Rough figures, taken from calculations and perturbed at random

Calculations on a nearest-neighbor pair of Ge in place of one Al atom and Ca at an Al site in wurtzite AlN with approximate HSE06 yield a +1/0 charge-state transition energy above the VBM of 0.34 eV.
Calculations on Ca at a Hf site paired with a H interstitial in monoclinic HfO2 with approximate HSE06 (remark: the host may rearrange around Ca_Hf–H_i(+1)) yield a transition level for +1/-1 relative to the VBM of 0.92 eV.
Calculations on a vacant gallium site beside calcium substituting for gallium in beta-Ga2O3 (C2/m) with approximate HSE06 (remark: Ca_Ga–v_Ga(-3) may not be converged; Ca_Ga–v_Ga(-4) may not be converged; Ca_Ga–v_Ga can rearrange into a lower defect) yield a transition level above valence band (-3/-4) of 2.4 eV.